Approximate values: calculated results with some random noise added.

Note on Al2Ge2O7(11-1) on a PbS(110) substrate: valence-band edge of Al2Ge2O7 above that of PbS with approximate r2SCAN+rVV10 with HSE06 band edges is -3.22 eV.
Evaluating the conduction-band edge of InAs above that of InAs0.8125P0.1875 for InAs0.8125P0.1875/InAs on GaSb(110) with approximate HSE06+SOC gives about -0.28 eV.
System: Ge migration by the interstitial mechanism in Al2O3 (C2/m, θ-phase, charge +4) (remark: In r2SCAN a form with the displaced host atom further from the guest, or the host further rearranged, lies up to 0.2 eV below the lowest compact form); functional: approximate r2SCAN; Em along [0 1 0]: 1.6 eV.
With the approximate HSE06 functional, the metastable (−/0) level's depth below the conduction band minimum for N on O's site next to a vacancy of Al in theta-Al2O3 (C2/m) (remark: N_O–v_Al can rearrange into a lower defect) works out to 3.41 eV.
The value we adopt for the approximate r2SCAN+rVV10 with HSE06 band edges conduction-band edge of Mo0.25W0.75S2 above that of HfSe2 of Mo0.25W0.75S2/HfSe2 bilayer is 0.9 eV.
Our approximate HSE06 estimate of the (−/0) level's depth below the conduction band minimum for a Be-on-Ga substitution complexed with an As-on-N substitution in wurtzite GaN (No. 186) (remark: As_N–Be_Ga can rearrange into a lower defect) is about 2.60 eV.
Estimated valence-band edge of MoSi2N4 above that of WSi2N4 for WSi2N4/MoSi2N4 bilayer (remark: this method failed a lab check: barrier for holes) (approximate r2SCAN+rVV10 with HSE06 band edges): about -0.95 eV.
The approximate HSE06 result for the binding energy for EF at the VBM (positive means attraction) of a Si-on-Ge substitution complexed with a F-on-O substitution in rutile GeO2 is 0.46 eV.
Result for a C-on-O substitution complexed with a C-on-O substitution in monoclinic ZrO2 (No. 14) (remark: a level of C_O–C_O may be missing), approximate HSE06 level, metastable (4+/5+) level relative to the valence band maximum: about 1.54 eV.
The predicted unrelaxed work of separation for crystalline ReTa on amorphous ZrO2 (remark: a learned potential made the glass), using approximate r2SCAN, is about 3.2 J m-2.
At the approximate r2SCAN level, the dopant energy at the interface relative to that in bulk Si0.75Ge0.25 for the Si/Si0.75Ge0.25(001) heterostructure with Te replacing an interfacial Ge or Si atom (at a coverage of 0.83 × 10¹⁴ atoms cm⁻²) (remark: the alloy is an ordered stand-in) is about -0.01 eV.
